Surrogate-model predictions

crystal & case & method & result \\
\hline
β-Ga2O3 & Nb_Ga-Si_Ga complex & ML-HSE06 & charge-conserving binding energy for Nb_Ga(0) + Si_Ga(+1) → Nb_Ga–Si_Ga(+1) 0.01 eV \\
crystalline InGaZnO4, with Ga and Zn ordered in rows & 1NN complex of the W-on-Ga substitution with Cd at a site normally held by Zn & ML-HSE06 & binding energy associated with Cd_Zn(0) + W_Ga(+3) → Cd_Zn–W_Ga(+3) 0.1 eV \\